Estimates, from a fitted model

For each compound: ML-estimated heat conductivity [W/(cm K)]; ML-estimated volume per atom V₀ [Å³]; ML-estimated melting point [K]
Sr0.05Mg0.95SiN2Yb0.02O0.03 | 0.130 10.95 2092
CuHg2Cl6 | 0.0082 25.4 563
Rb3Bi2Cl9 | 0.00375 32.0 848
Ca5Al2Ge6 | 0.059 23.3 1290
LiSmF4 | 0.0411 12.35 1109
Hf3Sb4Pd3 | 0.0233 19.95 1707
Rb8SiS6 | 0.0066 32.5 1014
Li2YYb0.25Lu0.75F8 | 0.0371 11.84 1190
Ba2Ni12Bi7 | 0.081 18.59 1173
DyBiI6 | 0.00408 42.7 867
Ca1.008Cu0.0984Ni0.8856Sc0.005Mn0.003C2O6 (R-3, no. 148) | 0.051 10.50 1374
TaF (tantalum monofluoride) | 0.180 14.62 1475
SrClBaBiS3 (P4/nmm, no. 129) | 0.0067 27.8 1372
Hf0.1C0.9O (P213, no. 198) | 0.0479 16.44 680
ZrSi0.9Ge0.1O4 (I41/a) | 0.082 9.98 1953
NiH10SO9 | 0.0195 8.58 566
CsLi3S2 | 0.0210 21.3 1217
P7GaAg3 | 0.0159 19.45 1086
Ta2PdO6 | 0.070 11.83 1983
H9C6Se3F | 0.0192 12.03 374
Ti0.81V0.19O2 | 0.0334 10.58 1926
CsLaZnSe3 | 0.0080 32.0 1405
EuTaTe3 | 0.0094 29.9 1457
EuTi0.06Cr2As1.94 | 0.079 19.17 1543